Surrogate-model predictions

ML-estimated r²SCAN+rVV10 predicts that Hf(0001) bonded to FeB-type ZrSi(111) (remark: this method has passed no lab check, and failed one on pairs that react) has a work of separation of 3.45 J/m². ML-estimated r²SCAN+rVV10 predicts that Im-3m Na(110) deposited on Pbcn Mo2C(010) has a work of separation of 1.77 J/m². ML-estimated r²SCAN+rVV10 predicts that P63/mmc La(0001) deposited on Cmcm Al2TiO5(010) (remark: this method failed a lab check: work of separation) has a work of separation of 1.63 J/m². ML-estimated r²SCAN+rVV10 gives F-43m CdSe(110) deposited on Fm-3m NaBr(100) a work of separation of 0.3 J/m². ML-estimated r²SCAN+rVV10 predicts that R-3m GeSb2Te4(0001) deposited on I-42d CuGaS2(110) has a work of separation of 0.29 J/m². ML-estimated r²SCAN+rVV10 gives P4/mmm TaRu(101) on Fm-3m SrTe(100) (remark: this method failed a lab check: work of separation) a work of separation of 1.38 J/m². ML-estimated r²SCAN+rVV10 gives Pm-3m PdCu3(100) deposited on P21/c Ba2Bi2O5(100) (remark: this method failed a lab check: work of separation) a work of separation of 1.12 J/m². ML-estimated r²SCAN+rVV10 predicts that Pm-3m MgPd(110) deposited on P63/mmc Na3P(10-10) (remark: this method failed a lab check: work of separation) has a work of separation of 0.85 J/m². ML-estimated r²SCAN+rVV10 predicts that Pm-3m BaNbO3(100) deposited on P63/mmc Zr2InN(0001) has a work of separation of 2.83 J/m². ML-estimated r²SCAN+rVV10 gives P63/mmc Dy(10-11) deposited on P63/mmc Re(10-10) a work of separation of 3.92 J/m². ML-estimated r²SCAN+rVV10 gives Im-3m Fe(100) deposited on Fm-3m CaF2(111) (remark: this method failed a lab check: work of separation) a work of separation of 0.49 J/m². ML-estimated r²SCAN+rVV10 predicts that Pm-3m YAg(111) on Im-3m Mo(110) has a work of separation of 2.92 J/m². ML-estimated r²SCAN+rVV10 gives Sn(100) bonded to ZrO2(100) (polar orthorhombic hafnia type) (remark: this method failed a lab check: a work of adhesion's change between two substrates) a work of separation of 0.48 J/m². ML-estimated r²SCAN+rVV10 gives Cmcm TaB(010) deposited on C2/m Hf2Te(001) a work of separation of 2.6 J/m². ML-estimated r²SCAN+rVV10 predicts that I4/m Hf5Te4(110) deposited on P63/mmc NbSe2(0001) has a work of separation of 0.97 J/m². ML-estimated r²SCAN+rVV10 gives Ibam V6Si5(010) on Im-3m Li(100) a work of separation of 2.14 J/m².